# Approximate values from a learned model (not calculations)

crystal & space group & theory & remark & result \\
\hline
KReAg6W6O25 & P-1 & ML-r2SCAN meta-GGA & - & electron band mass 9.7 m_e \\
Dy6NpO12 (01-12) & R-3 & ML-r2SCAN meta-GGA & 4f levels left out & ionisation energy 4.75 eV \\
La4AsTe3 (10-14) & R-3m & ML-r2SCAN meta-GGA & - & E_vac − EF 2.75 eV \\
NaPr2OsO6 & P63mc & ML-r2SCAN and HSE06 & - & ε_inf 4.42 \\